Learned estimates of DFT results.

Calculations on trigonal InO₁₄Zn (P3) with ML-r2SCAN meta-GGA yield an interband ε_2 at 1.5 eV of 0.93. Calculations on HfLa3 (Pm-3m) with ML-r2SCAN meta-GGA yield an interband ε_2 at 1.5 eV of 34.2. With ML-r2SCAN meta-GGA, we obtain for tetragonal Au₄PtSn₃ (P4/mmm) an interband ε_2 at 1.5 eV of 29.2. Calculations on tetragonal Mo₂PtRh (P4/mmm) with ML-r2SCAN meta-GGA yield an interband ε_2 at 1.5 eV of 48.6. Calculations on orthorhombic Ba₈La₁₇Sr₅₁ (Cmmm) with ML-r2SCAN meta-GGA yield an interband ε_2 at 1.5 eV of 16.7. With ML-r2SCAN meta-GGA, we obtain for tetragonal PdTiV₂ (P4₂/mmc) an interband ε_2 at 1.5 eV of 48.1. With ML-r2SCAN meta-GGA, we obtain for monoclinic B₄Ca₃Cu₇ (C2/m) an interband ε_2 at 1.5 eV of 18.2. Calculations on monoclinic Ca₅CuLa₅Ni₂ (P2₁/m) with ML-r2SCAN meta-GGA yield an interband ε_2 at 1.5 eV of 20.5.